Surrogate-model predictions

Formula & Functional & Remark & Work of separation [J/m²] \\
\hline
WO2(100)–Cu3Au(111) interface & ML-r2SCAN+rVV10 & this method has passed no lab check, and failed one on pairs that react & 1.47 \\